Approximate values from a learned model for materials that may not exist.

Formula & Space group & System & Theory & Remark & Result \\
\hline
amorphous Mo46W41Ta13 & - & - & ML-r2SCAN meta-GGA & a learned potential made the glass; the modulus is about 15% above a fully relaxed glass's & tensile modulus 190 GPa \\
GdTa3O9 & C2/c & - & ML-HSE06 hybrid DFT & - & estimated band-gap energy 5.1 eV \\
BaAgScSe3 & P21/m & C on Se's site & ML-HSE06 hybrid DFT & further charges may be stable & (0/-1) acceptor level above the valence band 0.4 eV \\
amorphous Ga45Al31Ti24 oxynitride with 20% N & - & - & ML-r2SCAN meta-GGA & a learned potential made the glass & estimated energy gap including band tails 2.6 eV \\
amorphous Zr48La43Fe9 oxide & - & - & ML-r2SCAN+rVV10 & a learned potential made the glass & formation energy per atom -3.6 eV per atom \\
amorphous Pt$_{40}$W$_{36}$Ir$_{24}$ alloy & - & - & ML-r2SCAN meta-GGA & a learned potential made the glass; the modulus is about 15% above a fully relaxed glass's & tensile modulus 183 GPa \\
Te$_{2}$SO$_{7}$ & Pmn2$_{1}$ & Cr-on-Te substitution, in the growth that favours it most & ML-r2SCAN+rVV10 with HSE06 band edges & further charges may be stable & ΔH$_{f}$ (E$_{F}$ = E$_{VBM}$ + E$_{g}$/2) 1.2 eV \\
Cu$_{6}$Hf$_{2}$CaP$_{6}$ & Pm & P–Ca antisite pair, charge: 0 & ML-r2SCAN+rVV10 & - & antisite pair formation energy (nearby sites) 4.1 eV \\
RhGa/c-BN(110) Schottky junction & - & - & ML-r2SCAN meta-GGA & - & interfacial energy 3.8 J/m² \\
HfC$_{2}$O$_{5}$ & P1 & Hf monovacancy, in the growth that favours it most & ML-r2SCAN with HSE06 band edges & further charges may be stable & ΔH$_{f}$ (E$_{F}$ = E$_{VBM}$ + E$_{g}$/2) 4.6 eV \\
RhYCr$_{2}$O$_{6}$ & P2$_{1}$/c & - & ML-HSE06 hybrid DFT & - & estimated band-gap energy 3.2 eV \\
amorphous Fe$_{79}$B$_{11}$P$_{10}$ alloy & - & - & ML-r2SCAN meta-GGA & a learned potential made the glass & formation energy per atom 0.0 eV per atom \\
WSbIn & Pnma & - & ML-r2SCAN meta-GGA & - & formation energy 0.2 eV per atom \\
P63/mmc Ta2GaC(0001) on I-42d GeO2(100) & - & - & ML-r2SCAN+rVV10 with HSE06 band edges & this method failed a lab check & E$_{c}$ − E$_{F}$ at the interface 0.9 eV \\
Co$_{2}$NbTi & Fm-3m & (211) surface plane & ML-r2SCAN+rVV10 & - & WF 3.9 eV \\
Ni$_{4}$HfC$_{2}$ & Cmmm & - & ML-r2SCAN meta-GGA & - & B$_{0}$ 229 GPa \\